Properties predicted by machine learning (not first-principles results).

When Sc<sub>2</sub>GaAl<sub>8</sub> (P4/mmm) is calculated with ML-r2SCAN, the imaginary part of the dielectric constant due to interband transitions at 0.75 eV is 57.
When Cd<sub>8</sub>In<sub>2</sub>GaSn<sub>2</sub> (P4<sub>2</sub>mc) is calculated with ML-r2SCAN, the ρλ product along the best axis is 12.8 ×10⁻¹⁶ Ω m².
When CuZr<sub>2</sub>N<sub>3</sub> (Pnma) is calculated with ML-r²SCAN shifted to the HSE06 gap, the predicted offset of the absorption onset above the band gap is 0.253 eV.
When SiBAlON glass (32.1 at.% Si, 3.4 at.% B, 2.3 at.% Al, 41.1 at.% O and 21.1 at.% N) is calculated with ML-r²SCAN+rVV10 (remark: a learned potential made the glass), the average cation coordination number is 3.88.
We ran ML-r²SCAN+rVV10 on Cs<sub>2</sub>KH<sub>3</sub> (I4/mmm) and found that its electron density-of-states effective mass is 1.05 m_e.
When CsKTiF6 (Fm-3m) is calculated with ML-r²SCAN+SOC, the k-linear conduction-band spin-splitting coefficient is 0.0000 eV Å.
We ran ML-r²SCAN+rVV10 on CaSnOTe (Pnma) (at a temperature of 300 K) and found that its isochoric heat capacity per unit volume is 1.60 MJ/(m³ K).
We ran ML-r²SCAN+rVV10 on CsCuWS4 (P21/m) and found that its m*<sub>DOS</sub>,h is 3.67 m_e.